# A fitted model's guesses for materials that may not exist (not simulated directly)

Calculations on Tl2SrTiS4 (I-42m, no. 121) (at T = 300 K) with ML-r²SCAN+rVV10 yield a κL (isotopically pure) of 0.49 W/m·K.
With ML-r2SCAN meta-GGA, we obtain for Rb4HgS3 (Cc, no. 9) (temperature: 300) an isotope-pure κph at T = 300 K, averaged over directions (BTE, r2SCAN) of 0.38 W/m·K.
With ML-r2SCAN meta-GGA, we obtain for In6RhO12 (R-3, no. 148) (at T = 300 K) a κL (isotopically pure) of 3.13 W/m·K.
With ML-r2SCAN meta-GGA, we obtain for CeTm3S6 (P2_1/m, no. 11) (temperature: 300) an isotope-pure κph at T = 300 K, averaged over directions (BTE, r2SCAN) of 3.4 W/m·K.
With ML-r2SCAN meta-GGA, we obtain for Sr6SnO8 (Fm-3m, no. 225) (at T = 300 K) a κL (isotopically pure) of 5.2 W/m·K.
Calculations on BaTb2Se4 (Pnma, no. 62) with ML-r2SCAN meta-GGA yield an isotope-pure κph at T = 300 K, averaged over directions (BTE, r2SCAN) of 2.20 W/m·K.
Calculations on YBiSc2S6 (R3) (temperature: 300) with ML-r2SCAN meta-GGA yield an isotope-pure κph at T = 300 K, averaged over directions (BTE, r2SCAN) of 2.50 W/m·K.
Calculations on K2Ga(CO3)(PO4) (P2_1/m, no. 11) (at T = 300 K) with ML-r2SCAN meta-GGA yield a κL (isotopically pure) of 1.10 W/m·K.
Calculations on hurlbutite (CaBe2(PO4)2) (at T = 300 K) with ML-r2SCAN meta-GGA yield a κL (isotopically pure) of 4.3 W/m·K.
Calculations on Mg6Ge5N10 (Pca2_1, no. 29) with ML-r2SCAN meta-GGA yield an isotope-pure κph at T = 300 K, averaged over directions (BTE, r2SCAN) of 29.6 W/m·K.
Calculations on BaMgF4 (Cmc2_1, no. 36) (at T = 300 K) with ML-r2SCAN meta-GGA yield a κL (isotopically pure) of 1.62 W/m·K.
Calculations on LuNbO4 (C2/c, no. 15) (at T = 300 K) with ML-r2SCAN meta-GGA yield a κL (isotopically pure) of 4.8 W/m·K.
With ML-r2SCAN meta-GGA, we obtain for BaNd6In2Te4Se9 (R-3m) (at 300 K) a κL (isotopically pure) of 1.12 W/m·K.
With ML-r2SCAN meta-GGA, we obtain for eta-UO3 (at T = 300 K) a κL (isotopically pure) of 3.8 W/m·K.
With ML-r2SCAN meta-GGA, we obtain for half-Heusler ZrPtPb (temperature: 300) an isotope-pure κph at T = 300 K, averaged over directions (BTE, r2SCAN) of 12.2 W/m·K.
Calculations on La(SiN2)F (P-43m, no. 215) with ML-r2SCAN meta-GGA yield an isotope-pure κph at T = 300 K, averaged over directions (BTE, r2SCAN) of 8.9 W/m·K.
With ML-r²SCAN+U, we obtain for CoNb2O6 (C2/m, no. 12) (at T = 300 K) a κL (isotopically pure) of 4.6 W/m·K.
With ML-r2SCAN meta-GGA, we obtain for CaTi5O11 (P2_1/c, no. 14) an isotope-pure κph at T = 300 K, averaged over directions (BTE, r2SCAN) of 2.91 W/m·K.
Calculations on Zn2MnNbO6 (P1, no. 1) (at T = 300 K) with ML-r²SCAN+U yield a κL (isotopically pure) of 3.9 W/m·K.
Calculations on In2(SiN2)3 (R-3c, no. 167) (at T = 300 K) with ML-r2SCAN meta-GGA yield a κL (isotopically pure) of 18.9 W/m·K.
Calculations on Li2MnS3 (C2/m, no. 12) with ML-r2SCAN meta-GGA yield an isotope-pure κph at T = 300 K, averaged over directions (BTE, r2SCAN) of 4.0 W/m·K.
Calculations on Sr2CuAgAs2 (P-6m2, no. 187) (at T = 300 K) with ML-r2SCAN meta-GGA yield a κL (isotopically pure) of 3.00 W/m·K.
With ML-r²SCAN+rVV10, we obtain for K2HfCu4TeSe10 (P-1, no. 2) (temperature: 300) an isotope-pure κph at T = 300 K, averaged over directions (BTE, r2SCAN) of 0.55 W/m·K.
Calculations on BaAl2Te4 (P2/m) (temperature: 300) with ML-r²SCAN+rVV10 yield an isotope-pure κph at T = 300 K, averaged over directions (BTE, r2SCAN) of 1.53 W/m·K.
With ML-r2SCAN meta-GGA, we obtain for Sr4HC3N7 (P1, no. 1) (temperature: 300) an isotope-pure κph at T = 300 K, averaged over directions (BTE, r2SCAN) of 1.80 W/m·K.
Calculations on Ba2PAt (R-3m) with ML-r²SCAN+rVV10 yield an isotope-pure κph at T = 300 K, averaged over directions (BTE, r2SCAN) of 1.82 W/m·K.
Calculations on KYGeS3 (P2_1/m, no. 11) (at T = 300 K) with ML-r²SCAN+rVV10 yield a κL (isotopically pure) of 2.27 W/m·K.
Calculations on Sc2TeO6 (P21/c) (at 300 K) with ML-r2SCAN meta-GGA yield a κL (isotopically pure) of 6.6 W/m·K.
With ML-r2SCAN meta-GGA, we obtain for Cd2ZnSe3 (Cmc2_1, no. 36) an isotope-pure κph at T = 300 K, averaged over directions (BTE, r2SCAN) of 4.7 W/m·K.
Calculations on Y9MgSb3O22 (Cmcm, no. 63) (temperature: 300) with ML-r²SCAN+rVV10 yield an isotope-pure κph at T = 300 K, averaged over directions (BTE, r2SCAN) of 3.07 W/m·K.
Calculations on SrYScO4 (P-1, no. 2) (at T = 300 K) with ML-r2SCAN meta-GGA yield a κL (isotopically pure) of 4.3 W/m·K.
With ML-r²SCAN+rVV10, we obtain for CoAsS4 (C2/m, no. 12) (at T = 300 K) a κL (isotopically pure) of 22.4 W/m·K.